Substitutional N on the Se site in trigonal BaCu2GeSe4 (P3121) was studied in ML-r2SCAN+rVV10 with HSE06 band edges (remark: further charges may be stable), where its acceptor level (0/1-) above E_v equals 0.32 eV.
Within ML-r2SCAN with HSE06 band edges, substitutional Cr on the Nb site in triclinic NiNb2N4 (P1) (remark: further charges may be stable) is found to have an acceptor level (0/1-) above E_v of 0.94 eV.
A Ca-site vacancy in triclinic Ca2SnBWO7 (P-1) was studied in ML-DD-RSH-CAM (remark: further charges may be stable), where its acceptor level (0/1-) above E_v equals 0.96 eV.
Within ML-r2SCAN with HSE06 band edges, a Ge-on-Pb antisite defect in rhombohedral PbGe4O9 (R-3) (remark: further charges may be stable) is found to have an acceptor level (0/1-) above E_v of 3.96 eV.
Substitutional Ga on the Cd site in monoclinic CdBe2S3 (Cc) was studied in ML-r2SCAN with HSE06 band edges (remark: further charges may be stable), where its acceptor level (0/1-) above E_v equals 3.14 eV.
Within ML-r2SCAN+rVV10 with HSE06 band edges, substitutional Cr on the Sb site in orthorhombic InGaAlSb3 (Imm2) (remark: further charges may be stable) is found to have an acceptor level (0/1-) above E_v of 0.29 eV.
Within ML-HSE06, N on O's site in Bi2SiO5 (Cmc21) (remark: further charges may be stable) is found to have an acceptor level (0/1-) above E_v of 1.35 eV.
A H interstitial defect in tetragonal Ca2Mg2GeSi (P4mm) was studied in ML-r2SCAN with HSE06 band edges (remark: further charges may be stable), where its acceptor level (0/1-) above E_v equals 0.19 eV.
Within ML-r2SCAN with HSE06 band edges, substitutional Ga on the S site in monoclinic Sr(SCN)2 (C2/c) (remark: further charges may be stable) is found to have an acceptor level (0/1-) above E_v of 2.82 eV.
Co on Pb's site in NaPbB5O9 (P21/c) was studied in ML-HSE06 (remark: further charges may be stable), where its acceptor level (0/1-) above E_v equals 4.41 eV.
Within ML-HSE06, S on O's site in KNa2YSi6O15 (Imma) (remark: further charges may be stable) is found to have an acceptor level (0/1-) above E_v of 6.15 eV.
Substitutional N on the O site in cubic Sc2O3 (Ia-3) was studied in ML-PBE0 (remark: further charges may be stable), where its acceptor level (0/1-) above E_v equals 2.56 eV.
The Al self-interstitial in monoclinic CaAl2O4 (P21/m) was studied in ML-r2SCAN with HSE06 band edges (remark: further charges may be stable), where its acceptor level (0/1-) above E_v equals 6.09 eV.
Within ML-r2SCAN+rVV10 with HSE06 band edges, substitutional Li on the Zn site in tetragonal MgZnSn2As4 (I-4) (remark: further charges may be stable) is found to have an acceptor level (0/1-) above E_v of 0.01 eV.
Mg on Cu's site in LiCuO (I4/mmm) was studied in ML-r2SCAN with HSE06 band edges (remark: further charges may be stable), where its acceptor level (0/1-) above E_v equals 2.29 eV.
Within ML-HSE06, a Bi-on-Se antisite defect in cubic Bi2CdSe4 (Fd-3m) (remark: further charges may be stable) is found to have an acceptor level (0/1-) above E_v of 0.64 eV.
Within ML-HSE06, interstitial N in Sr2BeN2 (I4/mmm) (remark: further charges may be stable) is found to have an acceptor level (0/1-) above E_v of 1.31 eV.
Within ML-r2SCAN+rVV10 with HSE06 band edges, substitutional N on the Se site in rhombohedral As2Se2S (R-3m) (remark: further charges may be stable) is found to have an acceptor level (0/1-) above E_v of 0.00 eV.
Within ML-HSE06, substitutional N on the O site in trigonal InSiO3 (P-31m) (remark: further charges may be stable) is found to have an acceptor level (0/1-) above E_v of 1.96 eV.
Interstitial N in YMoN3 (P21/m) was studied in ML-DD-RSH-CAM (remark: further charges may be stable), where its acceptor level (0/1-) above E_v equals 2.02 eV.
Interstitial N in Be4AlC2N (P3m1) was studied in ML-r2SCAN with HSE06 band edges (remark: further charges may be stable), where its acceptor level (0/1-) above E_v equals 0.95 eV.
Substitutional Nd on the Sn site in monoclinic Ag2CdSnSeS3 (Cm) was studied in ML-HSE06 (remark: further charges may be stable; 4f levels left out), where its acceptor level (0/1-) above E_v equals 0.14 eV.
A K-site vacancy in monoclinic KGaCr2O8 (C2/m) was studied in ML-r2SCAN with HSE06 band edges (remark: further charges may be stable), where its acceptor level (0/1-) above E_v equals 0.90 eV.
Within ML-HSE06, substitutional O on the N site in cubic SiN2 (Pa-3) (remark: further charges may be stable) is found to have an acceptor level (0/1-) above E_v of 2.44 eV.
Within ML-r2SCAN with HSE06 band edges, substitutional N on the Se site in monoclinic Mg25SnSe27 (Cm) (remark: further charges may be stable) is found to have an acceptor level (0/1-) above E_v of 0.62 eV.
Substitutional Er on the Li site in cation-ordered rock-salt Li3NbO4 was studied in ML-HSE06 (remark: further charges may be stable; 4f levels left out), where its acceptor level (0/1-) above E_v equals 4.80 eV.
Substitutional O on the Sb site in monoclinic Ca6Sb2AsP (P21/c) was studied in ML-HSE06 (remark: further charges may be stable), where its acceptor level (0/1-) above E_v equals 1.65 eV.
Within ML-r2SCAN with HSE06 band edges, substitutional N on the Ge site in cubic GeSi7 (P-43m) (remark: further charges may be stable) is found to have an acceptor level (0/1-) above E_v of 0.85 eV.
Bi on Si's site in Sb2SiSe5 (Cmc21) was studied in ML-HSE06 (remark: further charges may be stable), where its acceptor level (0/1-) above E_v equals 0.31 eV.
Within ML-DD-RSH-CAM, substitutional F on the O site in monoclinic PdSeO3 (P21/m) (remark: further charges may be stable) is found to have an acceptor level (0/1-) above E_v of 2.69 eV.
Te on Sb's site in BaSb2O6 (P-31m) was studied in ML-r2SCAN with HSE06 band edges (remark: further charges may be stable), where its acceptor level (0/1-) above E_v equals 4.05 eV.
Within ML-HSE06, As on S's site in GaS (P-6m2) (remark: further charges may be stable) is found to have an acceptor level (0/1-) above E_v of 0.49 eV.